{"formula": "Pd6SiAs2", "sg": "P-62m", "xc": "ML-r2SCAN meta-GGA", "interband imaginary permittivity ε″ at 0.75 eV": 35.8}
{"formula": "rhombohedral Rb3CrO3F3", "sg": "R3, #146", "xc": "ML-r2SCAN meta-GGA", "zero-point vibrational energy [meV per atom]": 49.8}
{"formula": "tetragonal IrPdZnAs", "sg": "I-4m2, #119", "xc": "ML-r2SCAN meta-GGA", "T_vis of a 10 nm film [%]": 22.0}
{"formula": "triclinic Li2Bi2MoO11", "sg": "P1, #1", "xc": "ML-r2SCAN meta-GGA", "max. longitudinal piezo voltage constant g [mV m/N]": 135}
{"formula": "trigonal Y3Cu6Sn2Pt6Rh9", "sg": "P-3m1, #164", "xc": "ML-r2SCAN meta-GGA", "stiffness matrix element C44 [GPa]": 49.9}
{"formula": "rhombohedral Rb3Sc2Cl9", "sg": "R-3c, #167", "xc": "ML-r²SCAN+rVV10", "specific heat c_v at 298 K [kJ/(kg K)]": 0.491}
{"formula": "orthorhombic KTaV2O8", "sg": "Pnma, #62", "xc": "ML-r²SCAN + spin-orbit coupling", "spin-splitting coefficient α_VB [eV Å]": 0.0000}
{"formula": "monoclinic Na3Bi2O6", "sg": "P2, #3", "xc": "ML-HSE06 hybrid DFT", "predicted smallest direct gap [eV]": 1.55}
{"formula": "tetragonal Mn2Co3Sn4", "sg": "P42/m, #84", "xc": "ML-r2SCAN meta-GGA", "N(E_F) [per eV per atom]": 0.401}
{"formula": "tetragonal TiMoRuTe", "sg": "P4/nmm, #129", "xc": "ML-r2SCAN meta-GGA", "lowest bulk plasmon energy [eV]": 17.7}
{"formula": "orthorhombic Sb2OSe2", "sg": "Cmc21, #36", "xc": "ML-r²SCAN+rVV10", "E_coh [eV atom⁻¹]": 3.35}
{"formula": "monoclinic Bi2CuFeO6", "sg": "P21/c, #14", "xc": "ML-r²SCAN+U", "site magnetic moment (max.) [μ_B]": 3.9}
{"formula": "orthorhombic Pt4GaGe3", "sg": "Pmm2, #25", "xc": "ML-r2SCAN meta-GGA", "color coordinate L*": 77.5}
{"formula": "trigonal ZnIn4Se5", "sg": "P3m1, #156", "xc": "ML-HSE06+D3", "predicted smallest direct gap [eV]": 1.08}
{"formula": "cubic Bi2BI3O3", "sg": "P213, #198", "xc": "ML-r²SCAN+rVV10", "vibrational Helmholtz free energy at 298 K [meV per atom]": -12}
{"formula": "triclinic MnPt4Al2", "sg": "P1, #1", "xc": "ML-r2SCAN meta-GGA", "V/N [Å³ per atom]": 14.9}
{"formula": "monoclinic Nb4NiO5", "sg": "C2/m, #12", "xc": "ML-r2SCAN meta-GGA", "optical absorption per unit volume of a small spherical particle in water between 400 and 700 nm [μm²/μm³]": 16.1}
{"formula": "B1 KI(100)/tetragonal Sr2ZnN2(001) interface", "xc": "ML-r²SCAN+rVV10 with HSE06 band edges", "CBM of KI relative to Sr2ZnN2 [eV]": 0.13}
{"formula": "monoclinic Sb2NiMgO6", "sg": "C2/c, #15", "xc": "ML-r²SCAN+U shifted to the HSE06 gap", "n_∞": 2.09}
{"formula": "orthorhombic SrIrMgAl5", "sg": "Imm2, #44", "xc": "ML-r2SCAN meta-GGA", "predicted band gap in the presence of spin-orbit coupling [eV]": 0.00}
{"formula": "cubic La4NiPd", "sg": "F-43m, #216", "xc": "ML-r2SCAN meta-GGA", "density of states at the Fermi level [per eV per atom]": 0.97}
{"formula": "BaPt(PO4)2", "sg": "C2/m", "xc": "ML-r²SCAN+U", "zero-point vibrational energy [meV per atom]": 89}
{"formula": "tetragonal HfIn2Al", "sg": "P4/mmm, #123", "xc": "ML-r2SCAN meta-GGA", "spectral extent of optical hyperbolicity [eV]": 0.000}
{"formula": "orthorhombic BaCu2NiO6", "sg": "Cmc21, #36", "xc": "ML-r²SCAN+U", "E(lowest non-FM order) − E(FM) [meV per magnetic atom]": -7}
{"formula": "C8H16Cl5HfO2", "sg": "P-1", "xc": "ML-r²SCAN+rVV10", "VB1–VB2 splitting [eV]": 0.015}
{"formula": "TiCoAl", "sg": "Cmcm", "xc": "ML-r2SCAN meta-GGA", "stiffness matrix element C66 [GPa]": 93.8}
{"formula": "orthorhombic V2Ti2O9", "sg": "Fdd2, #43", "xc": "ML-r2SCAN meta-GGA", "magnitude of the hydrostatic piezoelectric strain constant [pC/N]": 5.80}
{"formula": "tetragonal HfVCu2Ge4", "sg": "P4mm, #99", "xc": "ML-r2SCAN meta-GGA", "DOS at the Fermi level (SOC included) [per eV per atom]": 0.211}
{"formula": "monoclinic SnGeS3", "sg": "P21/c, #14", "case": "germanium-site antimony, optimal growth conditions for forming the defect", "xc": "ML-r²SCAN+rVV10 with HSE06 band edges", "remark": "further charges may be stable", "E_f(q = +1, E_F = E_VBM) [eV]": 0.18}
{"formula": "tetragonal Ni3GaTe4", "sg": "I-42m, #121", "xc": "ML-r²SCAN+rVV10", "optical absorption per unit volume of a small spherical particle in water between 400 and 700 nm [μm²/μm³]": 21.1}
{"formula": "cubic Lu2Pt2O7", "sg": "Fd-3m, #227", "xc": "ML-r²SCANh", "theoretical density [g/cm³]": 11.1}
{"formula": "ScPtSb", "sg": "F-43m", "xc": "ML-r2SCAN meta-GGA", "wavenumber of the most intense infrared band [cm-1]": 215}